Approximate values from a learned model for possibly hypothetical materials (not calculations):

Calculations on Cu1 Ge4 Hf1 Mg2 (P4/mmm) with ML-DFT-r2SCAN yield a predicted band gap of 0.00 eV.

With ML-HSE06 + SOC, we obtain for an InGaSb (In content 18.75%)/In0.875Ga0.125As0.6875Sb0.3125 heterostructure grown on Al0.9375Ga0.0625As0.4375Sb0.5625(001) (remark: this method failed a lab check) an electron barrier from the first layer into the second of -0.79 eV.

With ML-DFT-r2SCAN, we obtain for Cu7 P4 Pd10 Si1 (Pm) a bulk modulus of 163 GPa.

Calculations on amorphous Ta-Al-Zr-O (cation ratio Ta:Al:Zr = 62:30:8) with ML-r2SCAN+rVV10 (remark: a learned potential made the glass) yield a formation energy of -3.12 eV/atom.

With ML-DFT-r2SCAN, we obtain for Bi2 O5 Pd1 Sr1 (P4/mbm) an electronic permittivity of 6.26.

With ML-DFT-r2SCAN, we obtain for At1 S4 Sc1 Zr1 (Imma) an electronic permittivity of 7.72.

Calculations on the (10-11) surface of Sc2MgO (P63/mmc) with ML-r2SCAN+rVV10 yield a surface energy of 1.31 J/m².

With ML-DFT-r2SCAN, we obtain for Rb2NiMn(CN)6 (Fm-3m) (remark: without LO-TO splitting) a top optical phonon of 2224 cm⁻¹.

With ML-r2SCAN with HSE06 band edges, we obtain for LaS on O-terminated diamond(001) (remark: this method failed a lab check) an electron barrier of 3.71 eV.

Calculations on PrPd2Si2 (I4/mmm) with ML-DFT-r2SCAN yield a plasma frequency of 5.40 eV.

Calculations on In2Te5 (C2/c) with ML-r2SCAN+rVV10 yield a mean electron mass of 0.38 electron masses.

Calculations on amorphous Mo3Si7 (2.738 g/cm3) with ML-DFT-r2SCAN (remark: a learned potential made the glass) yield a static dielectric constant of 19.8.